Learned estimates of DFT results

## Cl9 K1 Na4 Tc1 (I212121)
ML-r2SCAN+rVV10 results
enthalpy of formation: -1.77 eV per atom